Within ML-HSE06, BaGa(BO3)F2 [P-62c, no. 190] is found to have an electronic part of the polarisability (αel) of 8.7 Å³ per formula unit.
Mo3Be4B4 [Pmmm, no. 47] was studied in ML-r2SCAN, where its bare conduction-electron plasma energy Ep equals 4.25 eV.